Estimated by a model fitted to DFT

According to estimated r²SCAN+rVV10, Fd-3m PrPt2(100) on Pm-3n Nb3Sn(111) has an ideal work of separation (W_sep) of 3.48 J m-2.
According to estimated r²SCAN+rVV10, TaGe2(0001) covered by ZrB2(0001) has an ideal work of separation (W_sep) of 4.35 J m-2.